Machine-learning estimates, not calculations

Q: What does ML-predicted r²SCAN+rVV10 give for Fm-3m PrH2(111) on R-3 NiTiO3(0001) (remark: this method failed a lab check: work of separation)?
A: The work of separation is 1.98 J/m².

Q: What does ML-predicted r²SCAN+rVV10 give for RbSmO2 (0001) [R-3m] with a Cr (111) [Im-3m] overlayer (remark: this method failed a lab check: work of separation)?
A: The work of separation is 0.37 J/m².

Task: estimate the ML-predicted r²SCAN+rVV10 result for RbHoSe2 (0001) [R-3m] with a Li2O (111) [Fm-3m] overlayer.
Answer: work of separation 0.19 J/m²

Q: What does ML-predicted r²SCAN+rVV10 give for a Mo (110)/CaZrO3 (001) stack (remark: this method failed a lab check: a work of adhesion's change between two substrates)?
A: The work of separation is 2 J/m².

Q: What does ML-predicted r²SCAN+rVV10 give for TlInS2 (0001) [P6_3/mmc] with a NiSi2 (110) [Fm-3m] overlayer (remark: this method failed a lab check: work of separation)?
A: The work of separation is 0.37 J/m².

Q: What does ML-predicted r²SCAN+rVV10 give for a Na (110)/PtSi (210) stack (remark: this method has passed no lab check, and failed one on pairs that react)?
A: The work of separation is 1.66 J/m².

Q: What does ML-predicted r²SCAN+rVV10 give for Sr2B2O5 (001) [P2_1/c] with a Ga2AsP (100) [P-4m2] [zincblende (110)] overlayer?
A: The work of separation is 1.19 J/m².

Q: What does ML-predicted r²SCAN+rVV10 give for Pm-3m TbZn(100) on R-3m Bi(01-12)?
A: The work of separation is 2.05 J/m².

Q: What does ML-predicted r²SCAN+rVV10 give for Im-3m Na(100) on I4mm Pb2ZrTiO6(110) [perovskite (100)] (remark: this method failed a lab check: work of separation)?
A: The work of separation is 1.26 J/m².

Task: estimate the ML-predicted r²SCAN+rVV10 result for ThSe2 (101) [Pnma] with an YGe (010) [Cmcm] overlayer (remark: this method failed a lab check: work of separation).
Answer: work of separation 1.16 J/m²

Q: What does ML-predicted r²SCAN+rVV10 give for Ag (111) [Fm-3m] with a MoC (10-10) [P-6m2] overlayer?
A: The work of separation is 2.49 J/m².

Q: What does ML-predicted r²SCAN+rVV10 give for P63/mmc PtSn(10-10) on Im-3m Cr(111)?
A: The work of separation is 3.32 J/m².

Task: estimate the ML-predicted r²SCAN+rVV10 result for an AgMg (110)/MgO (001) stack (remark: this method failed a lab check: a work of adhesion's change between two substrates).
Answer: work of separation 0.55 J/m²

Q: What does ML-predicted r²SCAN+rVV10 give for Pt(001) on Na2O(110) (antifluorite structure) (remark: this method failed a lab check: a work of adhesion's change between two substrates)?
A: The work of separation is 1.8 J/m².

Q: What does ML-predicted r²SCAN+rVV10 give for TeO3 (01-12) [R-3c] with a Ca3BN3 (110) [P4/mmm] overlayer?
A: The work of separation is 2.82 J/m².

Q: What does ML-predicted r²SCAN+rVV10 give for Fm-3m InTe(100) on Cmcm YGe(001)?
A: The work of separation is 1.05 J/m².

Q: What does ML-predicted r²SCAN+rVV10 give for ZrW2 (110) [Fd-3m] with a ScPt (110) [Pm-3m] overlayer?
A: The work of separation is 3.59 J/m².

Task: estimate the ML-predicted r²SCAN+rVV10 result for P-43m Cu3TaSe4(100) on I-4 Cu2ZnSnS4(001).
Answer: work of separation 1.22 J/m²

Task: estimate the ML-predicted r²SCAN+rVV10 result for 4H SiC (0001)B with a NiCl2 (0001) [R-3m] overlayer.
Answer: work of separation 0.49 J/m²

Task: estimate the ML-predicted r²SCAN+rVV10 result for F-43m GaP(110) on P-43m Cu3NbS4(110).
Answer: work of separation 0.95 J/m²

Task: estimate the ML-predicted r²SCAN+rVV10 result for MgF2 (101) [P4_2/mnm] with a SrRuO3 (100) [Pnma] overlayer (remark: this method failed a lab check: work of separation).
Answer: work of separation 0.73 J/m²

Task: estimate the ML-predicted r²SCAN+rVV10 result for ZrAl3 (101) [I4/mmm] with a Pt (110) [Fm-3m] overlayer.
Answer: work of separation 5.71 J/m²

Q: What does ML-predicted r²SCAN+rVV10 give for Hf3Al3C5 (0001) [P6_3/mmc] with a Hf3AlN (010) [Cmcm] overlayer?
A: The work of separation is 3.55 J/m².

Task: estimate the ML-predicted r²SCAN+rVV10 result for NiAl (110) [Pm-3m] with a SrNb4O6 (001) [P4/mmm] overlayer.
Answer: work of separation 1.5 J/m²